Surrogate-model predictions

According to surrogate r²SCAN+rVV10, NbRh3(111) (Pm-3m) on top of MgCl2(0001) (P-3m1) (remark: this method failed a lab check: work of separation) has a work of interfacial separation of 0.39 J/m².

According to surrogate r²SCAN+rVV10, P63/mmc Ti2AlN(10-10) on P63/m Si3N4(11-20) (remark: this method failed a lab check: work of separation) has a work of interfacial separation of 3.39 J/m².

According to surrogate r²SCAN+rVV10, TaRu(110) (P4/mmm) on top of SrAg5(10-10) (P6/mmm) has a work of interfacial separation of 2.64 J/m².

According to surrogate r²SCAN+rVV10, IrGe(001) (Pnma) on top of Ba3P2O8(01-15) (R-3m) (remark: this method failed a lab check: work of separation) has a work of interfacial separation of 0.84 J/m².